Machine-learning estimates, not calculations

{"compound": "zinc-blende Si0.5Ge0.5", "system": "O-B pair (O(Ge)–B(Si)), an ordered alloy", "method": "ML-predicted HSE06", "association energy ((B(Si)-O(Ge))⁻¹ formed from B(Si)⁻¹ + O(Ge)⁰, positive means attraction) [eV]": 0.35}
{"compound": "4H-SiC", "space_group": "P63mc", "system": "B on Si's site next to interstitial vanadium (V, which isn't a vacancy)", "method": "ML-predicted HSE06", "association energy ((B(Si)-vanadium(i))⁰ formed from B(Si)⁻¹ + vanadium(i)⁺¹, positive means attraction) [eV]": 1.81}
{"compound": "monoclinic ZrO2", "space_group": "P21/c", "system": "Ta on Zr's site next to interstitial K", "method": "ML-HSE06", "association energy (EF at midgap, positive means attraction) [eV]": -0.06}
{"compound": "ZB gallium monoarsenide", "system": "Cu-P pair (Cu(i)–P(Ga))", "method": "ML-estimated HSE06", "association energy ((P(Ga)-Cu(i))⁻¹ formed from P(Ga)⁰ + Cu(i)⁻¹, positive means attraction) [eV]": 0.81}
{"compound": "diamond cubic elemental silicon", "system": "interstitial vanadium atom paired with an interstitial Ni atom", "method": "estimated HSE06", "association energy ((Ni(i)-vanadium(i))⁰ formed from Ni(i)⁰ + vanadium(i)⁰, positive means attraction) [eV]": 0.42}
{"compound": "rutile (titanium(IV) oxide)", "system": "N-Li pair (N(i)–Li(Ti))", "method": "estimated HSE06", "association energy (neutral pair from neutral constituents, positive means attraction) [eV]": 3.43}
{"compound": "baddeleyite-type hafnium(IV) oxide", "system": "interstitial vanadium atom paired with a vacant O site", "method": "ML-estimated HSE06", "association energy ((Va(O)-vanadium(i))⁺¹ formed from Va(O)⁺¹ + vanadium(i)⁰, positive means attraction) [eV]": 1.4}
{"compound": "zinc-blende indium monophosphide", "space_group": "F-43m", "system": "Ni-Nb pair (Ni(In)–Nb(In))", "method": "estimated HSE06", "association energy ((Nb(In)-Ni(In))⁻¹ formed from Nb(In)⁰ + Ni(In)⁻¹, positive means attraction) [eV]": 0.08}